Surrogate-model predictions

estimated r2SCAN+rVV10 predicts that fluorite CaF2(111) deposited on trigonal AgScSe2(10-10) has a W_sep of 0.69 J/m². estimated r2SCAN+rVV10 predicts that P-6m2 LiPd(10-10) on P42/mnm SnO2(100) (remark: this method failed a lab check: work of separation) has a W_sep of 1.8 J/m². estimated r2SCAN+rVV10 predicts that tetragonal Ta2Se(001) deposited on C15 NdMg2(110) has a W_sep of 1.11 J/m². estimated r2SCAN+rVV10 gives Fd-3m Bi2Ir2O7(110) on F-43m NiMnSb(110) a W_sep of 2.92 J/m².